Machine-learning estimates, not calculations

crystal & space group & system & functional & remark & result \\
\hline
zinc blende Si$_{0.5}$Ge$_{0.5}$ & F-43m, no. 216 & As–H complex (As$_{Ge}$–H$_{i}$), ordered mixed crystal & ML-predicted DFT-HSE06 & shallow levels aren't counted & transition level above valence band (+2/0) 0 eV \\
GaInO$_4$Zn & P2/m, no. 10 & La–vacancy complex (La$_{Ga}$–V$_{Zn}$), ordered mixed crystal & ML-predicted DFT-HSE06 & - & binding energy (positive if they attract) (between neutral defects) 0.99 eV \\
2H-S$_2$W & - & Cd–Zn complex (Cd$_{W}$–Zn$_{W}$) & ML-estimated DFT-HSE06 & shallow levels aren't counted & transition level above valence band (0/-1) 0.37 eV \\
diamond-cubic Ge & Fd-3m, no. 227 & N–P complex (N$_{Ge}$–P$_{Ge}$) & ML-DFT-HSE06 & - & binding energy (positive if they attract) (Fermi level at the valence band's top) 0.42 eV \\
hexagonal La$_2$O$_3$ & P-3m1, no. 164 & As–Ti complex (As$_{La}$–Ti$_{La}$) & surrogate DFT-HSE06 & - & binding energy (positive if they attract) (As_La(+2) + Ti_La(+1) → As_La–Ti_La(+3)) 0.39 eV \\
molybdenite (MoS$_2$) & P6$_3$/mmc, no. 194 & C–Si complex (C$_{S}$–Si$_{Mo}$) & estimated DFT-HSE06 & - & binding energy (positive if they attract) (between neutral defects) 0.81 eV \\
Si-I & - & Au–N complex (Au$_{Si}$–N$_{i}$) & ML-predicted DFT-HSE06 & - & binding energy (positive if they attract) (Au_Si(0) + N_i(+1) → Au_Si–N_i(+1)) 1.1 eV \\
beta-Ga$_2$O$_3$ & - & P–Zn complex (P$_{Ga}$–Zn$_{Ga}$) & ML-estimated DFT-HSE06 & shallow levels aren't counted & transition level above valence band (+1/-1) 4.1 eV \\
α-Al$_2$O$_3$ & R-3c, no. 167 & Be–Ti complex (Be$_{Al}$–Ti$_{Al}$) & surrogate DFT-HSE06 & shallow levels aren't counted & transition level above valence band (+2/+1) 0.47 eV \\
4H-SiC & P63mc & F on Si's site next to interstitial F & ML-predicted DFT-HSE06 & - & binding energy (positive if they attract) (F_Si(+2) + F_i(-1) → F_Si–F_i(+1)) 3.81 eV \\
AlAs & F-43m & N migration by the vacancy mechanism, zinc-blende, on As's site, paired with a vacancy of As, charge +1 & estimated DFT-r2SCAN & - & migration barrier 2.59 eV \\
2H-AlN & - & Mn–vacancy complex (Mn$_{Al}$–V$_{Al}$) & estimated DFT-HSE06 & shallow levels aren't counted & transition level below conduction band (-1/-2) 3.11 eV \\
monoclinic HfO2 & P21/c & Sr on Hf's site next to interstitial vanadium (V, which isn't a vacancy) & ML-estimated DFT-HSE06 & - & binding energy (positive if they attract) (Sr_Hf(-2) + vanadium_i(+3) → Sr_Hf–vanadium_i(+1)) 1.9 eV \\
anatase O$_2$Ti & I4$_1$/amd, no. 141 & Al–S complex (Al$_{Ti}$–S$_{O}$) & estimated DFT-HSE06 & - & binding energy (positive if they attract) (Al_Ti(-1) + S_O(+2) → Al_Ti–S_O(+1)) 0.81 eV \\
rutile GeO2 & P42/mnm & Al on Ge's site next to C on Ge's site & surrogate DFT-HSE06 & - & binding energy (positive if they attract) (Al_Ge(0) + C_Ge(+1) → Al_Ge–C_Ge(+1)) 0.75 eV \\
garnet Al$_5$O$_{12}$Y$_3$ & - & Nb interstitial migration, doubly positive & ML-DFT-r2SCAN & - & migration barrier 1.41 eV \\
MgO & Fm-3m & La on Mg's site next to interstitial Cu & surrogate DFT-HSE06 & - & binding energy (positive if they attract) (La_Mg(+1) + Cu_i(-1) → La_Mg–Cu_i(0)) 1 eV \\
zinc blende InP & - & O interstitial migration, doubly negative & ML-predicted DFT-r2SCAN & - & migration barrier 1.92 eV \\
m-O$_2$Zr & - & Hf–Se complex (Hf$_{Zr}$–Se$_{O}$) & ML-predicted DFT-HSE06 & - & binding energy (positive if they attract) (Fermi level at the conduction band's bottom) 0.07 eV \\
diamond (C) & - & Co–Cu complex (Co$_{i}$–Cu$_{i}$) & surrogate DFT-HSE06 & - & binding energy (positive if they attract) (Co_i(0) + Cu_i(-1) → Co_i–Cu_i(-1)) 1.76 eV \\
wurtzite GaN & P6$_3$mc, no. 186 & Ca–Ge complex (Ca$_{Ga}$–Ge$_{Ga}$) & ML-estimated DFT-HSE06 & shallow levels aren't counted & transition level above valence band (+1/0) 0.18 eV \\
zircon-type HfO$_4$Si & - & Nb–P complex (Nb$_{Hf}$–P$_{Si}$) & ML-predicted DFT-HSE06 & shallow levels aren't counted & transition level below conduction band (+1/0) 2.53 eV \\
α-quartz O$_2$Si & P3$_2$21, no. 154 & Lu–K complex (Lu$_{Si}$–K$_{i}$) & estimated DFT-HSE06 & shallow levels aren't counted & transition level above valence band (0/-2) 7.32 eV \\
ordered Hf$_{0.5}$Zr$_{0.5}$O$_2$ & Pc, no. 7 & Ge–Li complex (Ge$_{Zr}$–Li$_{Zr}$), ordered mixed crystal & ML-predicted DFT-HSE06 & shallow levels aren't counted & transition level above valence band (-1/-3) 1.8 eV \\